Rough figures, taken from calculations and perturbed at random

Formula & Space group & System & Method & Remark & Result \\
\hline
hexagonal WSe$_{2}$ & P6$_{3}$/mmc & migration of the B interstitial, bulk 2H, q = -1 & approximate DFT-r2SCAN & - & migration barrier within the (0 0 1) plane 1.25 eV \\
beta-Ga$_{2}$O$_{3}$ & C2/m & Be dopant on a Ga site adjacent to a Zr dopant on a Ga site & approximate DFT-HSE06 & - & transition level ε(+/0) measured from the VBM 0.63 eV \\
monoclinic HfO$_{2}$ & - & N dopant on an O site adjacent to a Sr dopant on a Hf site & approximate DFT-HSE06 & the host may rearrange around N_O–Sr_Hf(+4); N_O–Sr_Hf(+4) may not be converged; the host may rearrange around Sr_Hf(0) & E$_{bind}$ (positive = bound) for $\mathrm{N_{O}}^{4+}$ + $\mathrm{Sr_{Hf}}^{0}$ → ($\mathrm{N_{O}}$–$\mathrm{Sr_{Hf}}$)$^{4+}$ 1.69 eV \\
zinc-blende GaP & F$\bar{4}$3m & O dopant on a P site adjacent to H at an interstitial site & approximate DFT-HSE06 & - & E$_{bind}$ (positive = bound) for Fermi energy at the conduction band edge 0.03 eV \\
beta-Si3N4 & P63/m & P on Si's site next to a vacancy of Si & approximate DFT-HSE06 & the host may rearrange around P_Si–v_Si(-1); P_Si–v_Si can rearrange into a lower defect; v_Si can rearrange into a lower defect & E$_{bind}$ (positive = bound) for $\mathrm{P_{Si}}^{+}$ + $\mathrm{V_{Si}}^{2-}$ → ($\mathrm{P_{Si}}$–$\mathrm{V_{Si}}$)$^{-}$ 2.21 eV \\
monoclinic HfZrO$_{4}$ & Pc & Sc dopant on a Hf site adjacent to a Sc dopant on a Hf site, an ordered alloy & approximate DFT-HSE06 & - & E$_{bind}$ (positive = bound) for $\mathrm{Sc_{Hf}}^{-}$ + $\mathrm{Sc_{Hf}}^{-}$ → ($\mathrm{Sc_{Hf}}$–$\mathrm{Sc_{Hf}}$)$^{2-}$ -0.2 eV \\
tetragonal SnO & P4/nmm & migration of the vanadium interstitial, tetragonal, q = +2, unpaired electrons: 3 & approximate DFT-r2SCAN & - & migration barrier within the (0 0 1) plane 1.04 eV \\
Sc2O3 & Ia-3 & Ge migration by the interstitial mechanism, bixbyite, charge +4 & approximate DFT-r2SCAN & - & 3D migration barrier 1.69 eV \\
4H-SiC & P63mc & Cl on C's site next to P on C's site & approximate DFT-HSE06 & - & E$_{bind}$ (positive = bound) for $\mathrm{Cl_{C}}^{+}$ + $\mathrm{P_{C}}^{+}$ → ($\mathrm{Cl_{C}}$–$\mathrm{P_{C}}$)$^{2+}$ -0.05 eV \\
alpha-quartz SiO$_{2}$ & - & C dopant on an O site adjacent to a Ga dopant on a Si site & approximate DFT-HSE06 & C_O–Ga_Si(+3) can rearrange into a lower defect; C_O–Ga_Si(+3) may not be converged; C_O–Ga_Si(+1) has rearranged away from the named sites; C_O–Ga_Si can rearrange into a lower defect; the host may rearrange around C_O–Ga_Si(+3) & transition level ε(3+/+) measured from the VBM 1.37 eV \\
diamond cubic Si & Fd-3m & Au on Si's site next to interstitial H & approximate DFT-HSE06 & - & transition level ε(0/-) measured from the VBM 0.54 eV \\
cubic Y$_{2}$O$_{3}$ & - & Al dopant on an Y site adjacent to the O vacancy & approximate DFT-HSE06 & - & E$_{bind}$ (positive = bound) for $\mathrm{Al_{Y}}^{0}$ + $\mathrm{V_{O}}^{2+}$ → ($\mathrm{Al_{Y}}$–$\mathrm{V_{O}}$)$^{2+}$ 1.25 eV \\